Surrogate-model predictions

monoclinic ZrO2, B_Zr substitutional defect as a nearest neighbour of a single Cl interstitial / estimated HSE06 (remark: shallow levels aren't counted) / transition level above valence band (+1/0) 1.22 eV
HfZrO4 [Pc], interstitial Mn atoms carrying total charge +2, ordered ferroelectric / estimated HSE06 / migration barrier 2.48 eV
diamond cubic Si, interstitial K next to interstitial Si / surrogate HSE06 / binding energy (positive if they attract) (between neutral defects) 1.1 eV
monoclinic HfO2, single Li interstitial in the first coordination shell of a single Nb atom replacing Hf / surrogate HSE06 / binding energy (positive if they attract) (Nb_Hf(0) + Li_i(+1) → Nb_Hf–Li_i(+1)) 0.18 eV
α-Al2O3, Ca occupying one Al site directly beside Be occupying one Al site / estimated HSE06 / binding energy of the -2 complex -0.29 eV
anatase TiO₂, Fe interstitial complexed with a vanadium interstitial / estimated HSE06 / complex binding energy (> 0 is attractive) for (Feᵢ-vanadiumᵢ) (q = +3) formed from Feᵢ (q = +1) + vanadiumᵢ (q = +2) -0.05 eV
β-Ga2O3, nearest-neighbour configuration of a single Cl interstitial and an interstitial Li atom / ML-HSE06 (remark: shallow levels aren't counted) / transition level above valence band (+1/0) 3.04 eV
zinc-blende GaP, Mn interstitial carrying total charge +2 / ML-predicted r2SCAN / migration barrier 0.83 eV
α-SnO [P4/nmm], In on Sn's site next to Li on Sn's site / surrogate HSE06 / binding energy (positive if they attract) (In_Sn(-1) + Li_Sn(-1) + h⁺ → In_Sn–Li_Sn(-1)) 0.04 eV
α-quartz SiO2, complex of magnesium at a silicon site and a silicon atom occupying an oxygen site / ML-HSE06 (remark: shallow levels aren't counted) / transition level above valence band (+3/+2) 1.39 eV
ZnSe [F-43m], Mo migration by the interstitial mechanism, zinc-blende, charge 0 / ML-r2SCAN / migration barrier 1.07 eV
YF3, Bi_i in the +1 charge state, orthorhombic / estimated r2SCAN / energy barrier for diffusion (excluding formation) 1.11 eV
hexagonal BN, K_B substitution next to Li substituting for B / estimated HSE06 / complex binding energy with E_F at mid-gap 1.86 eV
wurtzite ZnO [P63mc], extra, interstitial carbon atom beside a missing oxygen atom / ML-predicted HSE06 / binding energy (positive if they attract) (v_O(+2) + C_i(0) → v_O–C_i(+2)) 1.39 eV
zinc-blende InP, Ga occupying one P site in the first coordination shell of C substituting for In / surrogate HSE06 / binding energy (positive if they attract) (C_In(+1) + Ga_P(-2) → C_In–Ga_P(-1)) 1.66 eV
wurtzite GaN, Hf in place of one Ga atom next to a Cl atom at an interstitial site / ML-estimated HSE06 (remark: shallow levels aren't counted) / +1/0 ionization level above the VBM 2.05 eV
3C-SiC, 1NN complex of Co at a site normally held by C with a single O atom replacing C / ML-predicted HSE06 / defect-pair binding energy for Co_C(+1) + O_C(+2) → Co_C–O_C(+3) -0.39 eV
rutile SnO2, I_O-Li_i complex / estimated HSE06 / binding energy (positive if they attract) (Fermi level at mid-gap) -0.12 eV
bixbyite Y2O3, 0 state of interstitial S atoms / ML-predicted r2SCAN / migration barrier 1.31 eV
zircon-type ZrSiO4, fluorine on the oxygen site next to tantalum substituting for zirconium / ML-estimated HSE06 (remark: shallow levels aren't counted) / +2/+1 level, VBM-referenced 4.57 eV
InGaZnO4 [P2/m], B_Ga-Si_Ga complex, an ordered alloy / surrogate HSE06 / complex binding energy with E_F at the conduction band's bottom 0.19 eV
rock-salt ZrN, Ga_N + V_N complex / ML-predicted r2SCAN / migration barrier 3.83 eV
Sc2O3, Li on Sc moving with a neighbouring V_Sc in charge state -5, bixbyite / ML-estimated HSE06 / diffusion barrier 1.84 eV
SiGe, ordered as zinc blende (the real alloy is random), nearest-neighbor pair of phosphorus in place of one silicon atom and hydrogen on the germanium site / ML-HSE06 / energy lowering upon pairing, H_Ge(-1) + P_Si(+1) → H_Ge–P_Si(0) 0.58 eV